Surrogate-model predictions

Formula; Functional; Remark; Result
P42/mnm ZnF2(101) on P-31m BaSb2O6(11-20); ML-r²SCAN+rVV10; -; work per unit area to separate the interface into two free surfaces 0.97 J m-2
LaPO4 (001)/Sr (001) interface; ML-r²SCAN+rVV10; this method failed a lab check: a work of adhesion's change between two substrates; reversible work per unit area to separate the interface into two free surfaces 0.86 J m-2
Td-TaIrTe4 (001)/hexagonal Pd2Si (0001) stack; ML-r²SCAN+rVV10; -; work per unit area to separate the interface into two free surfaces 1.21 J m-2
β′-NbRu (110)/tetragonal HgI2 (001) stack; ML-r²SCAN+rVV10; this method failed a lab check: work of separation; work per unit area to separate the interface into two free surfaces 1.71 J m-2
I4/mcm Hf2Si(001) on F-43m CdTe(100); ML-r²SCAN+rVV10; this method failed a lab check: work of separation; work per unit area to separate the interface into two free surfaces 2.43 J m-2
CsCl-type HoHg (111)/hexagonal Ta4AlC3 (0001) stack; ML-r²SCAN+rVV10; -; work per unit area to separate the interface into two free surfaces 3.24 J m-2
monoclinic InTaO4 (110)/rhombohedral ZnPtF6 (01-12) stack; ML-r²SCAN+rVV10; -; work per unit area to separate the interface into two free surfaces 0.64 J m-2
rhombohedral Y2C (0001)/413 MAX phase AlTi4N3 (0001) stack; ML-r²SCAN+rVV10; -; work per unit area to separate the interface into two free surfaces 3.01 J m-2